{"compound": "TaN2", "space_group": "Immm", "method": "ML-PBEsol", "room-temperature resistivity [μΩ·cm]": 32.6}